Machine-learning estimates, not calculations

{"compound": "ZrTe5(010)/Ti5Si4(100) stack", "method": "estimated r²SCAN+rVV10", "work per unit area to separate the interface into two free surfaces [J/m^2]": 1.42}
{"compound": "Ti5Si3(10−10) (Mn5Si3 type)/Ga(010) interface", "method": "estimated r²SCAN+rVV10", "remark": "this method has passed no lab check, and failed one on pairs that react", "reversible work per unit area to separate the interface into two free surfaces [J/m^2]": 2.53}
{"compound": "NbIr3(100)/CuAl2(101) stack", "method": "estimated r²SCAN+rVV10", "work per unit area to separate the interface into two free surfaces [J/m^2]": 4.89}
{"compound": "Sn(110)/ScGe(010) stack", "method": "estimated r²SCAN+rVV10", "work per unit area to separate the interface into two free surfaces [J/m^2]": 1.44}
{"compound": "I4/mmm Ba4As2O(001) on C2/c Ba2ZnO3(001)", "method": "estimated r²SCAN+rVV10", "work per unit area to separate the interface into two free surfaces [J/m^2]": 1}
{"compound": "Fm-3m Rb2S(110) on F-43m SiGe(110)", "method": "estimated r²SCAN+rVV10", "work per unit area to separate the interface into two free surfaces [J/m^2]": 0.88}
{"compound": "Cmcm CaTi2O4(010) on P6/mmm LaZn5(11-21)", "method": "estimated r²SCAN+rVV10", "work per unit area to separate the interface into two free surfaces [J/m^2]": 1.73}
{"compound": "Fm-3m PrH2(111) on I4/mmm Gd2BiO2(101)", "method": "estimated r²SCAN+rVV10", "work per unit area to separate the interface into two free surfaces [J/m^2]": 1.43}
{"compound": "P4/mmm FePt(001) on Pm-3n W(100)", "method": "estimated r²SCAN+rVV10", "work per unit area to separate the interface into two free surfaces [J/m^2]": 5.36}
{"compound": "Ag(100)/TiIr3(111) stack", "method": "estimated r²SCAN+rVV10", "work per unit area to separate the interface into two free surfaces [J/m^2]": 2.89}
{"compound": "SrRuO3(010)/Bi2OS2(001) stack", "method": "estimated r²SCAN+rVV10", "remark": "this method failed a lab check: work of separation", "work per unit area to separate the interface into two free surfaces [J/m^2]": 1.78}
{"compound": "TaB2(10-11)/NbRu(111) stack", "method": "estimated r²SCAN+rVV10", "work per unit area to separate the interface into two free surfaces [J/m^2]": 4.07}
{"compound": "SrPd5(11-21)/Nb3Si2(110) stack", "method": "estimated r²SCAN+rVV10", "work per unit area to separate the interface into two free surfaces [J/m^2]": 4.04}
{"compound": "TiRu(100)/SrTiO3(110) stack", "method": "estimated r²SCAN+rVV10", "remark": "this method failed a lab check: work of separation", "work per unit area to separate the interface into two free surfaces [J/m^2]": 2.55}
{"compound": "RuIn3(101)/AlAs(110) stack", "method": "estimated r²SCAN+rVV10", "work per unit area to separate the interface into two free surfaces [J/m^2]": 1.42}
{"compound": "ZrS3(001)/TcP3(100) stack", "method": "estimated r²SCAN+rVV10", "work per unit area to separate the interface into two free surfaces [J/m^2]": 0.28}
{"compound": "Pbcn Mo2C(101) on Immm RbO(001)", "method": "estimated r²SCAN+rVV10", "remark": "this method failed a lab check: work of separation", "work per unit area to separate the interface into two free surfaces [J/m^2]": 0.45}
{"compound": "NiSb2(101)/PrOBr(001) stack", "method": "estimated r²SCAN+rVV10", "remark": "this method failed a lab check: work of separation", "work per unit area to separate the interface into two free surfaces [J/m^2]": 0.24}
{"compound": "PtSn(10-10)/Co2MnGa(110) stack", "method": "estimated r²SCAN+rVV10", "work per unit area to separate the interface into two free surfaces [J/m^2]": 2.68}
{"compound": "Cd(0001) on Cu2O(111) (cuprite structure)", "method": "estimated r²SCAN+rVV10", "remark": "this method failed a lab check: a work of adhesion's change between two substrates", "reversible work per unit area to separate the interface into two free surfaces [J/m^2]": 1.23}
{"compound": "LuRh2(110)/CuGaS2(110) stack", "method": "estimated r²SCAN+rVV10", "remark": "this method failed a lab check: work of separation", "work per unit area to separate the interface into two free surfaces [J/m^2]": 2.08}
{"compound": "Fm-3m Co(111) on I4/mcm BaTe2(100)", "method": "estimated r²SCAN+rVV10", "remark": "this method failed a lab check: work of separation", "work per unit area to separate the interface into two free surfaces [J/m^2]": 1.41}
{"compound": "ZrN(100)/Ca2SnO4(010) stack", "method": "estimated r²SCAN+rVV10", "remark": "this method failed a lab check: work of separation", "work per unit area to separate the interface into two free surfaces [J/m^2]": 2.46}
{"compound": "NiS(11-20)/Si(110) stack", "method": "estimated r²SCAN+rVV10", "remark": "this method failed a lab check: work of separation", "work per unit area to separate the interface into two free surfaces [J/m^2]": 2.39}
{"compound": "HfSiS(001)/CuInTe2(110) stack", "method": "estimated r²SCAN+rVV10", "remark": "this method failed a lab check: work of separation", "work per unit area to separate the interface into two free surfaces [J/m^2]": 0.23}
{"compound": "IrO2(101)/WSi2(001) stack", "method": "estimated r²SCAN+rVV10", "work per unit area to separate the interface into two free surfaces [J/m^2]": 3.71}
{"compound": "PrMg(100)/Rb2PtC2(10-10) stack", "method": "estimated r²SCAN+rVV10", "remark": "this method failed a lab check: work of separation", "work per unit area to separate the interface into two free surfaces [J/m^2]": 0.25}
{"compound": "Ta5B6(010)/K2PtCl4(001) stack", "method": "estimated r²SCAN+rVV10", "remark": "this method failed a lab check: work of separation", "work per unit area to separate the interface into two free surfaces [J/m^2]": 0.34}
{"compound": "TiW(110) [bcc (110)]/AgInO2(01-12) stack", "method": "estimated r²SCAN+rVV10", "remark": "this method failed a lab check: work of separation", "work per unit area to separate the interface into two free surfaces [J/m^2]": 3.23}
{"compound": "PbCl2(001)/Bi2O2Te(101) stack", "method": "estimated r²SCAN+rVV10", "work per unit area to separate the interface into two free surfaces [J/m^2]": 0.31}
{"compound": "Cu(100)/VB(111) stack", "method": "estimated r²SCAN+rVV10", "work per unit area to separate the interface into two free surfaces [J/m^2]": 3.86}
{"compound": "HfRu(100)/Mg2PN3(100) stack", "method": "estimated r²SCAN+rVV10", "remark": "this method failed a lab check: work of separation", "work per unit area to separate the interface into two free surfaces [J/m^2]": 2.3}